These calculated values have been blurred a little, so none is exact

At the approximate HSE06 hybrid DFT level, interstitial K in alpha-quartz SiO2 (P3221) (remark: the host may rearrange around K_i(-1)) shows a charge-state transition level (-/+) referenced to the VBM of 6.54 eV.

At the approximate HSE06 hybrid DFT level, Cl on C's site next to Ga on Si's site in 4H-SiC (P63mc) shows a complex binding energy (neutral defects, positive means attraction) of 3.57 eV.

According to approximate HSE06 hybrid DFT, a Ca-for-Al substitution in wurtzite AlN (P6_3mc, hexagonal) has a charge-state transition level (-/0) referenced to the VBM of 0.8 eV.

According to approximate HSE06 hybrid DFT, Sb on Si's site next to Zn on Si's site in diamond cubic Si (Fd-3m) has a complex binding energy (neutral defects, positive means attraction) of 1.66 eV.

According to approximate HSE06 hybrid DFT, the Al-W pair (Al_Zr–W_Hf) in HfZrO4 (Pc, monoclinic) (long-range-ordered alloy) has a complex binding energy ((Al_Zr-W_Hf)′′ formed from Al_Zr′ + W_Hf′, positive means attraction) of 0.05 eV.

According to approximate HSE06 hybrid DFT, the Ge-O pair (Ge_Y–O_i) in C-type Y2O3 (remark: Ge_Y–O_i(-1) is lower with its parts further apart) has a charge-state transition level (-/+) referenced to the VBM of 1.98 eV.

At the approximate HSE06 hybrid DFT level, Fe on Ga's site next to interstitial H in β-Ga2O3 (C2/m) shows a complex binding energy ((Fe_Ga-H_i)^• formed from Fe_Ga^× + H_i^•, positive means attraction) of 0.15 eV.

At the approximate HSE06 hybrid DFT level, the B-P pair (B_Ge–P_Si) in zinc-blende SiGe (long-range-ordered alloy) (remark: P_Si(+1) can rearrange into a lower defect) shows a complex binding energy (neutral defects, positive means attraction) of 1.39 eV.

According to approximate HSE06 hybrid DFT, Mg on Al's site next to a vacancy of Al in θ-Al2O3 (C2/m) (remark: Mg_Al–v_Al(+2) can rearrange into a lower defect; the host may rearrange around Mg_Al–v_Al(+2); Mg_Al–v_Al can rearrange into a lower defect; v_Al(+2) can rearrange into a lower defect; the host may rearrange around v_Al(+2)) has a complex binding energy (p-type limit, E_F = E_v, positive means attraction) of 0.68 eV.

According to approximate HSE06 hybrid DFT, the B-Ge pair (B_C–Ge_C) in diamond (C) has a complex binding energy ((B_C-Ge_C)^• formed from B_C′ + Ge_C^× + 2 h⁺, positive means attraction) of 1.25 eV.

According to approximate HSE06 hybrid DFT, the N-H pair (N_Te–H_i) in sphalerite ZnTe has a complex binding energy (neutral defects, positive means attraction) of 3.8 eV.

At the approximate HSE06 hybrid DFT level, Al on Zn's site next to a vacancy of Zn in wurtzite ZnO (P63mc) shows a complex binding energy ((Al_Zn-V_Zn)′ formed from Al_Zn^• + V_Zn′′, positive means attraction) of 1.36 eV.

At the approximate r2SCAN meta-GGA level, migration of the Zn interstitial in rhombohedral LaAlO3 (q=+2) shows a 3D migration barrier of 1.09 eV.

At the approximate HSE06 hybrid DFT level, Mn on Ga's site next to Zn on Ga's site in wurtzite GaN (P63mc) shows a complex binding energy (p-type limit, E_F = E_v, positive means attraction) of 0.78 eV.

At the approximate HSE06 hybrid DFT level, a vacancy of O next to interstitial H in hexagonal La2O3 (P-3m1) shows a complex binding energy ((V_O-H_i)^••• formed from V_O^•• + H_i^•, positive means attraction) of -0.44 eV.

At the approximate HSE06 hybrid DFT level, the B-P pair (B_Si–P_Si) in beta-Si3N4 shows a charge-state transition level (2-/0) referenced to the VBM of 5.02 eV.